Surrogate-model predictions

Q: What does ML-estimated HSE06 give for Cu at an interstitial site immediately neighbouring the F_N substitutional defect in wurtzite GaN in P63mc?
A: The binding energy (positive if they attract) (F_N(+2) + Cu_i(+1) → F_N–Cu_i(+3)) is -0.84 eV.

Task: estimate the ML-r2SCAN result for Fe_Si bound to a nearest-neighbour Si vacancy [+1] in SiC in F-43m (3C).
Answer: kinetic barrier to long-range diffusion 5.27 eV

Q: What does ML-HSE06 give for a vacancy of O next to interstitial Li in m-HfO2?
A: The pair binding energy (v_O(-1) + Li_i(+1) → v_O–Li_i(0)) is 1.24 eV.